crystal  symmetry  case  functional  remark  result
InCuSr  P-62m, #189  -  ML-r2SCAN+rVV10  -  estimated energy gap 0.0 eV
a-Al-Si-Ta-O (cation ratio Al:Si:Ta = 77:14:9)  -  -  ML-r2SCAN meta-GGA  a learned potential made the glass  formation energy -3.1 eV/atom
CuTi6SiB3  R3m, #160  (11-20) slab  ML-r2SCAN meta-GGA  -  surface energy 2.3 J/m²
copper  -  dilute Fe solute  ML-r2SCAN meta-GGA  -  enthalpy of dissolution of the solute from its elemental form 0.7 eV
Mg3Rh2H12  R3m  -  ML-r2SCAN meta-GGA  -  m_e* 0.7 m0
Co(0001)/ZnF2(110) interface  -  -  ML-r2SCAN+rVV10 with HSE06 band edges  -  Schottky barrier height for electrons 1.7 eV
trirutile MgSb2O6(100) with an orthorhombic Pd3B(001) overlayer  -  -  ML-r2SCAN+rVV10 with HSE06 band edges  this method failed a lab check  Schottky barrier height for electrons 0.1 eV
CsK4AtAu4Cl8  P2/c, #13  -  ML-r2SCAN+rVV10  -  m_h* 2.5 m0
Mg2Se3O8  P6_3mc, #186  -  ML-r2SCAN meta-GGA  -  ε_∞ 3.2
Au5Sn/AlN(10-10)  -  -  ML-r2SCAN with HSE06 band edges  this method failed a lab check  Schottky barrier height for electrons 2.8 eV
amorphous aluminum zirconium hafnium lead oxide (Al0.37Zr0.27Hf0.19Pb0.17O1.645)  -  -  ML-r2SCAN with HSE06's shift  a learned potential made the glass; this method failed a lab check  estimated Tauc gap 4.3 eV
amorphous Hf76Si24 oxynitride with 17% N  -  -  ML-r2SCAN meta-GGA  a learned potential made the glass  static dielectric constant ε_0 16
junction between Si1−xGex (x = 0.375) and In0.375Ga0.625As0.25P0.75 on a (001) Si0.40625Ge0.59375 substrate  -  -  ML-HSE06 with spin–orbit coupling  this method failed a lab check  conduction band offset (In0.375Ga0.625As0.25P0.75 relative to Si0.625Ge0.375) 0.4 eV
SnZnTeO6  P312, #149  -  ML-HSE06 hybrid DFT  -  ε_∞ 3.8
AlHfZr6N8  Fm-3m  -  ML-r2SCAN meta-GGA  -  elastic shear modulus 154 GPa
SnO2–K2O glass (78.8 mol% SnO2, 21.2 mol% K2O)  -  -  ML-r2SCAN+rVV10  a learned potential made the glass  formation energy -1.8 eV/atom